Estimates, from a fitted model

Columns: ML-estimated energy gap [electron volts]; ML-estimated elastic modulus [gigapascals]; ML-estimated optical dielectric constant
Cd2SmInSe5 1.79 53 7.3
Lu0.4Ho0.6VO4 3.67 143 4.01
La0.05Y0.95ScO3 5.94 228 4.18
Al3.7Rh0.3C3 1.83 265 7.5
Cd0.4Mg0.6Se 3.01 43.0 4.84
Cs0.5K1.5B2S7 3.27 21.2 3.78
BaNa2CuP2O8 2.99 78 2.79
Se0.79Te0.21 1.43 32.5 11.3
Cs2NbCuS4 2.73 24.2 4.15
Ca3B3.96In0.04H12O3 5.78 51 2.85
Yb0.3Lu0.7VO4 3.61 152 3.86
AgSnPO 1.23 59 10.4
Cu2Ga4O7 2.56 178 4.20
BaNb4O11 3.32 140 5.2
Se0.9SnTe0.1 0.68 47.5 21.7
LiH3(SO3)2 6.83 30.2 2.55